| compound | symmetry | theory | resistivity × MFP, worst axis [×10⁻¹⁶ Ω m²] |
|---|---|---|---|
| CaRu2GeAs | I4mm | ML-r²SCAN | 19.3 |
| Ca8GeAs2 | C2/m | ML-r²SCAN | 93 |